Estimates only: a machine-learned model predicted what each named method would give, and no value below is a calculation or measurement. Some random noise has been added.

For H substituting for O directly beside the Ni interstitial in Ga2O3 (C2/m), ML-HSE06 gives the pairing energy (isolated neutral defects minus neutral pair, positive if bound) as about 3.2 eV.
Property: association energy (energy released on pairing, with all species neutral); system: substitutional H on the Si site and an extra Cr atom between lattice sites on neighbouring sites in SiGe; ML-HSE06 value: 2.5 eV.
Property: incremental binding energy (separate cluster and interstitial minus the combined complex, all neutral); system: interstitial Pt bound to a cluster of two Ga substituted next to a vacancy in Ge (Fd-3m); ML-HSE06 value: 3.8 eV.
For reference, the ML-HSE06 binding energy (neutral pair relative to its separate neutral parts, positive if bound) for Se substituting for Ge with the Hf-on-Ge substitution as its nearest neighbour in SiGe (F-43m) is 0.6 eV.
In the case of the first-neighbour pair formed by Ca occupying one Si site and one Zn atom in an interstitial position in SiGe, ordered as zinc blende (the real alloy is random), the pair binding energy (neutral charge states, negative if unbound) from ML-HSE06 is 2.67 eV.
The ML-r2SCAN value of the relaxed interfacial work of separation for the Ag(111)/Ta-ended ε-TaN-type TaN(0001) stack with 5.4 S atoms per square nanometre between the layers (remark: not checked against measurements) is 0.71 J/m².
ML-r2SCAN relaxed work of separation for the Co(0001)/rock salt-type BaO(001) boundary decorated with 3.9e14 Zr atoms per square centimetre (remark: not checked against measurements): 1.3 J/m2.
In the ML-HSE06 description of a single Li atom replacing Zn and one Fe atom in place of a host Zn atom on neighbouring sites in ZnS, the binding energy (energy released when two neutral defects form a neutral pair) is about 3.50 eV.
For B at an interstitial site next to a single Au interstitial in Al2O3 (C2/m), ML-HSE06 gives the binding energy (drop in energy from two distant neutral defects to one neutral pair) as 2.40 eV.
Method: ML-r2SCAN; property: relaxed work of adhesion; structure: Pb(001) in contact with NiSi(011) (MnP structure) across an interface containing 4.0 H atoms per square nanometre (remark: not checked against measurements); value: 0.7 J/m2.
For the best-site segregation energy (interface minus semiconductor interior) of C on the Si sublattice at the interface that SiGe(110) forms with Ni (remark: an idealized interface), ML-r2SCAN yields about -0.8 eV.
According to ML-r2SCAN, the relaxed film-substrate work of separation for the Ba(110)-on-Co2Si-type Ni2Si(100) interface carrying 1.33 ML of S (remark: not checked against measurements) equals 0.46 J/m².
The short answer is that the ML-r2SCAN segregation energy per dopant atom for an extra Na atom between lattice sites located at the SiGe(001)/NiSb boundary (remark: an idealized interface) is about -2.4 eV.
ML-r2SCAN | Se on the Si sublattice at the TaB2/Si(111) interface (remark: an idealized interface) | segregation energy | about -2.4 eV
Result for a layer of Pd(001) on a substrate of rutile-type RuO2(101) with C impurities at 2.7e14 cm⁻² sandwiched between them (remark: this method has passed no lab check, and failed one on pairs that react), ML-r2SCAN+rVV10 level, relaxed separation energy per unit area: 1.87 J/m2.
If ML-r2SCAN is used for the W interstitial at the plane of contact between Ca5Ge3 (relaxed from COD 1525750) and Si(001) (remark: an idealized interface), the resulting segregation energy per dopant atom is -1.9 eV.
The ML-HSE06 result for the binding energy of zinc-blende BAs in which an empty B lattice site has captured an extra S atom between lattice sites (remark: all defects neutral) is 4.4 eV.
